A fitted model's guesses for real and hypothetical materials (not first-principles results).

Formula	Space group	System	Method	Remark	Result
71SiO$_2$–29Sc$_2$O$_3$ glass (mol%)	-	-	ML-DFT-r2SCAN	a learned potential made the glass	energy of formation per atom -3.2 eV per atom
I$_4$MgNi$_2$O$_{17}$Sb$_2$	No. 15	-	ML-DFT-r2SCAN	-	m$_h$* 10 mₑ
Al0.4375Ga0.5625Sb/GaSb on Zn0.125Cd0.875Se(001)	-	-	ML-HSE06 + SOC	this method failed a lab check	conduction band offset (GaSb relative to Al$_{0.4375}$Ga$_{0.5625}$Sb) -0.3 eV
41.7SrO–39.3SiO$_2$–10.1Al$_2$O$_3$–8.9Sc$_2$O$_3$ glass (mol%)	-	-	ML-DFT-HSE06	a learned potential made the glass	predicted energy gap including band tails 5.4 eV
calcium nitride fluoride	No. 227	300 K	ML-DFT-r2SCAN	-	isotopically pure lattice thermal conductivity 4 W m-1 K-1
OsO$_2$ deposited on β-Ga$_2$O$_3$(010)	-	-	ML-r2SCAN with HSE06 band edges	this method failed a lab check	Schottky barrier Φ$_n$ 1.2 eV
As$_7$In$_8$P (110) surface	No. 216	-	ML-r2SCAN+rVV10	-	γ$_{surf}$ 0.7 J/m²
81.7HfO$_2$–10.1Sc$_2$O$_3$–8.3La$_2$O$_3$ glass (mol%)	-	-	ML-r2SCAN+rVV10	a learned potential made the glass	ΔE$_{form}$ -3.8 eV per atom
intermetallic La$_2$Ir$_5$Al$_2$	No. 166	-	ML-DFT-r2SCAN	-	predicted VBM–CBM gap 0.0 eV
calcium	No. 166	strontium dissolved at low concentration	ML-r2SCAN+rVV10	-	impurity solution energy relative to its pure element 0.5 eV
BaInSi	Imma	(011) surface	an ML model of the study of adsorption in HSE06 (starting from r2SCAN's structures)	-	H adsorption energy (HSE06) -0.3 eV
YCu2 on c-BN(001)	-	-	ML-DFT-r2SCAN	-	interfacial energy 3.1 J/m²